| formula | space group | system | method | result |
|---|---|---|---|---|
| VGa2Si | Cmcm, No. 63 | - | ML-r2SCAN meta-GGA | lowest plasmon energy 17.6 eV |
| Ti7Zn2Se2S3 | C2/m | - | ML-r2SCAN meta-GGA | ε2 at 0.5 eV excluding the intraband (Drude) term 58 |
| Hf13Ti2N20 | R32, No. 155 | (01-12)-oriented surface | ML-r2SCAN meta-GGA | predicted Eg(surface) 1.04 eV |
| RbSr2AsO5 | Immm, No. 71 | - | ML-r2SCAN meta-GGA | splitting between the lowest and second-lowest conduction bands 2.14 eV |